Rough figures, taken from calculations and perturbed at random.

Approximate HSE06 | O-vacancy-assisted migration of O-site Cl in β-gallia (C2/m, q=+1) | migration energy (Em) parallel to [0 1 0] | about 3.47 eV
Using approximate HSE06, we find that the migration barrier within the (1 0 -1) plane for Ti-vacancy-assisted migration of Ti-site Sc in anatase titania (I41/amd, q=-5) (remark: The guest and the vacancy have formal charges of one sign, so they may repel, and be kept together only by the definition) is about 2.44 eV.
Based on approximate r2SCAN, the migration barrier within the (1 0 0) plane for O-vacancy-assisted migration of O-site S in monoclinic hafnium dioxide (P21/c, q=0) is estimated at about 2.94 eV.
Property: 3D migration barrier; system: vanadium interstitial migration in garnet Y3Al5O12 (Ia-3d, q=+2, unpaired electrons: 3); approximate HSE06 value: 1.6 eV.
Method: approximate r2SCAN; property: 3D migration barrier; structure: Ru interstitial migration in bixbyite indium sesquioxide (Ia-3, q=+2) (remark: At the highest saddle the closed shell isn't the lowest electronic state; If the spin changes on the way, to 2 unpaired electrons, the barrier in r2SCAN could be as low as 2.16 eV); value: about 3.02 eV.
With the approximate r2SCAN functional, the 3D migration barrier for Ag migration by the vacancy mechanism in Al (Fm-3m, fcc, on Al's site, paired with a vacancy of Al) works out to 0.6 eV.
The migration barrier within the (0 0 1) plane obtained with approximate r2SCAN for Ru interstitial migration in hexagonal boron nitride (P63/mmc, q=+2) is about 2.9 eV.
Using approximate HSE06, we find that the 3D migration barrier for Ge migration by the vacancy mechanism in Si (Fd-3m, diamond-cubic, on Si's site, paired with a vacancy of Si, charge 0) is about 0.62 eV.
The entry for Li migration by the interstitial mechanism in SiGe (F-43m, ordered zinc-blende, charge +1) records the approximate HSE06 3D migration barrier as about 1.13 eV.
With the approximate HSE06 functional, the 3D migration barrier for Br migration by the interstitial mechanism in Y3Al5O12 (Ia-3d, garnet, charge -1) (remark: In r2SCAN a form with the displaced host atom further from the guest, or the host further rearranged, lies up to 0.9 eV below the lowest compact form) works out to 1.07 eV.
Property: migration energy (Em) parallel to [0 0 1]; system: Sb interstitial migration in zircon-type hafnium orthosilicate (I41/amd, q=+3); approximate r2SCAN value: 1.7 eV.
The entry for N interstitial migration in rutile germanium oxide (P42/mnm, q=+1) records the approximate HSE06 3D migration barrier as 0.67 eV.
The table lists the approximate r2SCAN migration energy (Em) parallel to [0 0 1] for N migration by the interstitial mechanism in Ru (P63/mmc, hcp) as 0.6 eV.
Modelling Ar interstitial migration in wurtzite gallium(III) nitride (P63mc, q=0) with approximate r2SCAN, one finds that the migration barrier within the (0 0 1) plane is about 1.37 eV.
Within approximate r2SCAN, the 3D migration barrier for Ti-vacancy-assisted migration of Ti-site Ta in C54 titanium disilicide (Fddd) comes to 4.8 eV.
If approximate r2SCAN is used for In-vacancy-assisted migration of In-site Al in zinc-blende indium(III) phosphide (F-43m, q=-3), the resulting 3D migration barrier is 2.18 eV.
With approximate HSE06, the migration barrier within the (0 0 1) plane for H interstitial migration in tetragonal stannous oxide (P4/nmm, q=+1) is 0.63 eV.
